Estimated by a model fitted to DFT

- 4H-SiC, O-on-C substitution paired with a single Ag atom replacing C at nearest-neighbour distance: ML-predicted HSE06 defect-pair binding energy for Ag_C(-2) + O_C(0) → Ag_C–O_C(-2) 2.25 eV
- bixbyite In2O3, N_O substitutional defect in the first coordination shell of interstitial Li: estimated HSE06 binding energy of the +3 complex -0.54 eV
- wurtzite ZnO in P63mc, In atom occupying a Zn site next to a Cr interstitial: ML-estimated HSE06 binding energy associated with In_Zn(+1) + Cr_i(+3) → In_Zn–Cr_i(+4) -1.59 eV
- α-quartz SiO2, first-neighbour pair formed by the Si vacancy and the Al_Si substitutional defect: ML-HSE06 energy gain upon Al_Si(+1) + v_Si(0) → Al_Si–v_Si(+1) 2.44 eV
- monoclinic ZrO2 in P21/c, complex of Li at a Zr site and Ta at a Zr site: ML-predicted HSE06 charge-conserving binding energy for Li_Zr(+1) + Ta_Zr(+1) → Li_Zr–Ta_Zr(+2) 0.02 eV
- HfZrO4 in Pc, nearest-neighbor pair of an O_i interstitial and substitutional yttrium on the zirconium sublattice, an ordered alloy: ML-estimated HSE06 binding energy (positive if they attract) (Y_Zr(0) + O_i(+2) → Y_Zr–O_i(+2)) 0.69 eV
- bixbyite Sc2O3, first-neighbour pair formed by the S-on-O substitution and a single S atom replacing O: ML-estimated HSE06 binding energy (positive if they attract) (between neutral defects) 0.29 eV
- zinc-blende ZnS, complex of a F interstitial and interstitial H: ML-predicted HSE06 fixed-charge binding energy (q = 0) 1.14 eV
- tetragonal SrTiO3, Br at a site normally held by O in the first coordination shell of Sn on the Sr sublattice: ML-estimated HSE06 binding energy (attraction positive) for Br_O(+1) + Sn_Sr(0) → Br_O–Sn_Sr(+1) 0.24 eV
- wurtzite GaN, interstitial Co next to interstitial F: ML-predicted HSE06 binding energy for E_F pinned at the valence band's top 0.45 eV
- zinc-blende GaP, Mo on Ga's site next to Te on P's site: ML-HSE06 binding energy (positive if they attract) (Mo_Ga(+1) + Te_P(+1) → Mo_Ga–Te_P(+2)) -0.14 eV
- germanium, complex of Si at a Ge site and an extra, interstitial Fe atom: surrogate HSE06 binding energy of the +1 complex 0.07 eV